Task: estimate the ML-r2SCAN+rVV10 result for C₁₅H₁₂BrF₂N₃O₃ (space group P1̄, #2).
Answer: hole effective mass 10.6 m0

Q: What does ML-r2SCAN give for VTiCaO₅ (space group P1̄, #2)?
A: The hole effective mass is 5.6 m0.

Q: What does ML-r2SCAN+rVV10 give for YAg3Cl6 (space group R-3)?
A: The hole effective mass is 3.7 m0.

Q: What does ML-r2SCAN give for TaBaO₂N (space group I4/mcm, #140)?
A: The hole effective mass is 0.56 m0.

Q: What does ML-r2SCAN+rVV10 give for C₈H₂₀Ru₃Sb₂O₁₄P₄ (space group P1̄, #2)?
A: The hole effective mass is 20.5 m0.

Task: estimate the ML-r2SCAN+rVV10 result for Ga₉Al₂Sb₄As₇ (space group C2/m, #12).
Answer: hole effective mass 0.324 m0

Task: estimate the ML model of a calculation of effective masses (r2SCAN on HSE06's structure, without spin-orbit coupling) result for MnZnCa₂O₅ (space group Ima2, #46).
Answer: ⟨mh*⟩ 1.33 m0

Task: estimate the ML-r2SCAN result for SrMgF₄ (space group R3̄m, #166).
Answer: hole effective mass 5.4 m0

Q: What does ML-r2SCAN give for K₃AlC₆N₆ (space group Pbcn, #60)?
A: The hole effective mass is 12.6 m0.

Q: What does ML-r2SCAN+rVV10 give for ScCeNa₂Se₄ (space group P2/m, #10)?
A: The hole effective mass is 24.6 m0.

Task: estimate the ML-r2SCAN+rVV10 result for O₂H₇N₃S (space group P4̄2₁c, #114).
Answer: hole effective mass 9.1 m0

Q: What does ML-r2SCAN+rVV10 give for NaTa₂P₃H₈C₁₂O₁₁ (space group P2₁, #4)?
A: The hole effective mass is 6.3 m0.

Q: What does ML-HSE06 with spin-orbit coupling where it matters, averaged at 300 K, over all directions give for Sn₂Ga₃Zn₂AlP₈ (space group I4̄, #82)?
A: The HSE06 mean hole effective mass mh* is 0.51 m0.

Q: What does ML-r2SCAN+rVV10 give for PtGe₄N₂H₁₆Cl₆ (space group Aem2, #39)?
A: The hole effective mass is 0.98 m0.

Task: estimate the ML-r2SCAN+rVV10 result for ZrHSeI (space group R3m, #160).
Answer: hole effective mass 0.79 m0

Q: What does ML-r2SCAN give for Ga₂AlSi₆P₃ (space group Cc, #9)?
A: The hole effective mass is 0.42 m0.